ML-DFT (r2SCAN) predicts that a crystalline Nb₃ZrN₄ gate on a-HfSiO₄ (remark: a learned potential made the glass) has a unrelaxed work of separation of 0.98 J/m².
ML-r²SCAN+rVV10 with HSE06 band edges predicts that the HfO₂ (010) [Pbca]/kesterite Cu₂ZnSnS₄ (100) interface has a valence offset (film less substrate) of -3.29 eV.
ML-hybrid DFT (HSE06) predicts that RbInO₂ (rubidium indium oxide) in Pbca, #61 has an estimated band gap of 3.27 eV.
ML-DFT (r2SCAN) gives Lu₃ZrC₂O₂ in P3m1, #156 a plasma frequency of 3.13 eV.